Properties predicted by machine learning for possibly hypothetical materials (not simulated directly):

Zr9SnTe17 (P3m1), (01-13) surface; ML-r2SCAN meta-GGA; work function 4.6 eV
YZrFe2 (P4/mmm), (101) slab; ML-r2SCAN+rVV10; work function 3.3 eV